1. C2S2Cl4 (P2_1/c, no. 14): ML-HSE06 predicted band gap 4.17 eV